Estimated by a model fitted to DFT

the HgCdTe2 (100) (P-4m2) [zincblende (110)]/AgCuS (010) (Cmcm) interface was studied in ML-predicted r2SCAN+rVV10, where its work of separation per unit area equals 0.54 J m-2.

Within ML-predicted r2SCAN+rVV10, the Ir (100) (Fm-3m)/ErAs (100) (Fm-3m) interface is found to have a work of separation per unit area of 3.28 J m-2.

Within ML-predicted r2SCAN+rVV10, Fm-3m MgO(100) on R-3m NaN3(11-20) is found to have a work of separation per unit area of 0.51 J m-2.

the SrTl (100) (Pm-3m)/Ba2CaWO6 (110) (I4/m) interface was studied in ML-predicted r2SCAN+rVV10 (remark: this method failed a lab check: work of separation), where its work of separation per unit area equals 1.98 J m-2.

Within ML-predicted r2SCAN+rVV10, Pnnm InS(100) on P4/nmm LaCuOS(001) is found to have a work of separation per unit area of 0.77 J m-2.

Within ML-predicted r2SCAN+rVV10, the SnF3 (111) (Fm-3m)/HfO2 (111) (Fm-3m) interface is found to have a work of separation per unit area of 0.51 J m-2.

Within ML-predicted r2SCAN+rVV10, the PtTe (0001) (R-3m)/W2C (010) (Pbcn) interface is found to have a work of separation per unit area of 2.21 J m-2.

Within ML-predicted r2SCAN+rVV10, Ga2O3 (0001) (corundum structure) covered by CuZn (110) (remark: this method failed a lab check: a work of adhesion's change between two substrates) is found to have an interface separation energy of 1.42 J m-2.